Machine-learning estimates, not calculations

film of hexagonal NbGe2 (10-10) on orthorhombic HfTe5 (010) / ML-r2SCAN+rVV10 / work of separation: 1 J/m²
film of cubic Yb (111) on cubic YH2 (111) / ML-r2SCAN+rVV10 / work of separation: 1.5 J/m²
film of orthorhombic PbZrO3 (001) on orthorhombic Ba2In2O5 (100) / ML-r2SCAN+rVV10 / work of separation: 2.1 J/m²
film of rhombohedral Pt3Te4 (0001) on rhombohedral Y2C (0001) / ML-r2SCAN+rVV10 / work of separation: 2.2 J/m²
film of rhombohedral InF3 (10-14) on tetragonal CuAlS2 (110) / ML-r2SCAN+rVV10 / work of separation: 1.4 J/m²
film of cubic PtIn2 (111) on tetragonal La2O2Te (103) / ML-r2SCAN+rVV10 (remark: this method failed a lab check: work of separation) / work of separation: 0.9 J/m²
film of hexagonal BaAg5 (10-10) on cubic CuAu3 (100) / ML-r2SCAN+rVV10 / work of separation: 2.1 J/m²
Ag (111)/TaC (110) (rock salt structure) / ML-r2SCAN+rVV10 (remark: this method has passed no lab check, and failed one on pairs that react) / work of separation: 2.8 J/m²
Im-3m Fe(100) on I41/amd MoB(001) / ML-r2SCAN+rVV10 / work of separation: 5 J/m²
I41/amd YSi2(001) on Pm-3m TbZn(110) / ML-r2SCAN+rVV10 / work of separation: 2.3 J/m²
P63/mmc Mg(10-10) on Cmcm CaTi2O4(010) / ML-r2SCAN+rVV10 / work of separation: 1.7 J/m²
film of cubic Fe3Si (111) on cubic RhSi (111) / ML-r2SCAN+rVV10 / work of separation: 4.8 J/m²